* RbZnSb (space group P6_3/mmc, hexagonal), (11-24) face, from the bulk band edges: ML-HSE06 hybrid DFT valence band maximum below the vacuum level 3.73 eV
* In0.625Al0.0625Ga0.3125P/InxAl1−xP (x = 0.375), pseudomorphic on Al0.125Ga0.875P(110): ML-HSE06 + SOC (remark: this method failed a lab check) valence band offset of the first layer with respect to the second layer 0.43 eV
* Mn3P (space group I-4, tetragonal), neutral Mn-site vacancy (V_Mn), Mn-rich: ML-r2SCAN meta-GGA E_f 0.89 eV
* K2Sb2TeS2O (space group R3m, rhombohedral): ML-r2SCAN+rVV10 hole effective mass mh* 0.62 mₑ
* Pd2AsTe2 (space group R-3m, rhombohedral): ML-r2SCAN meta-GGA estimated energy gap 0.00 eV
* Sc3In on a c-BN(001) substrate: ML-r2SCAN with HSE06 band edges (remark: this method failed a lab check) Schottky barrier Φn 3.11 eV
* PbZrO3/KTaO3 on NdScO3(001): an ML model of a dielectric-dependent hybrid + SOC (remark: this method failed a lab check) conduction band offset of the second layer with respect to the first layer -0.57 eV
* C10H12Cu2N10Au2 (space group P2_1/c, monoclinic): ML-r2SCAN+rVV10 bulk modulus K 21.0 GPa
* P63/mmc InGaO3(0001) on Fm-3m CrN(100): ML-r2SCAN+rVV10 (remark: this method failed a lab check) work of separation (WoS) 1.60 J m-2
* a-TiAlB (atomic ratio Ti:Al:B = 50:8:42): ML-r2SCAN meta-GGA (remark: a learned potential made the glass) formation energy -0.45 eV atom⁻¹
* Ba5Ni4PdRh (space group Fd-3m, cubic): ML-r2SCAN meta-GGA unscreened plasma frequency 1.97 eV
* Au(111)/GeSe(100) interface, fit 2: ML-r2SCAN+rVV10 (remark: this method failed a lab check) work of separation (WoS) 0.86 J m-2
* SrTm2Nb2O9 (space group Cmc2_1, orthorhombic), substitutional H on the O site (H_O), under the most favorable growth conditions for the defect: ML-r2SCAN with HSE06 band edges (remark: further charges may be stable) E_form (EF at midgap) -0.40 eV
* Ti2Mo13 (space group P-1, triclinic): ML-r2SCAN meta-GGA bulk modulus K 248 GPa
* α-In2Se3 monolayer (tetrahedral In down) supported on 1T-TaSe2: ML-r2SCAN+rVV10 with HSE06 band edges (remark: this method failed a lab check) Schottky barrier Φn 0.92 eV
* ScMgZn11 (space group C2/m, monoclinic): ML-GGA-PBEsol shear modulus of elasticity 54 GPa
* a-Si17.3In12.4Te5.7O64.6: ML-r2SCAN meta-GGA (remark: a learned potential made the glass) static k value 9.0
* MgZnHg2W2S10 (space group P1): ML-r2SCAN+rVV10 shear modulus of elasticity 12.8 GPa
* Ru(0001) on ZrO2-ended BaZrO3(001) (cubic perovskite structure): ML-r2SCAN+rVV10 with HSE06 band edges Schottky barrier Φn 1.79 eV
* CaRhAl4As2 (space group R-3m, rhombohedral): ML-r2SCAN meta-GGA bulk modulus K 81 GPa
* RaSbF7 (space group P-1, triclinic): ML-r2SCAN meta-GGA electron effective mass m* 0.84 mₑ
* amorphous Mg39Al31Ta18Si12 oxide: ML-r2SCAN meta-GGA (remark: a learned potential made the glass) formation energy -2.99 eV atom⁻¹
* BeCoSiW7F14 (space group P-4, tetragonal): ML-r2SCAN+rVV10 (remark: without LO-TO splitting) top zone-centre optical mode 788 cm⁻¹
* AgBSe2O8 (space group P-1, triclinic): ML-HSE06 hybrid DFT high-frequency dielectric constant 2.93